## C12V4N12IF31 (P1, No. 1)
ML-HSE06+D3 results
estimated band gap E_g: 2.55 eV

## NbCo4Ga3 (Im-3m, No. 229)
ML-r2SCAN results
estimated band gap E_g: 0.00 eV

## TaTi2Tl2VCl12 (Immm, No. 71)
ML-HSE06 results
estimated band gap E_g: 1.73 eV

## V6FeC3 (P2_1/m, No. 11)
ML-r²SCAN, quasi-harmonic to first order results
r2SCAN-calculated average linear thermal expansivity at T = 300 K: 6.1 ×10⁻⁶ K⁻¹

## Ti15VN8 (Imm2, No. 44)
ML-r2SCAN results
formation energy per atom: -1.39 eV/atom

## amorphous As32S46P22
ML-r²SCAN with HSE06's shift results
remark: a learned potential made the glass; this method failed a lab check
estimated E_g (Tauc): 1.89 eV

## Ga4AlSb5 (R3m, No. 160), vacant aluminum site
ML-r²SCAN+rVV10 with HSE06 band edges results
remark: further charges may be stable
ε(0/1+) − E_v: 0.11 eV

## Mg3Mn3Se2S4 (Pmc2_1, No. 26), (102) slab
ML-r2SCAN results
ionization energy: 5.83 eV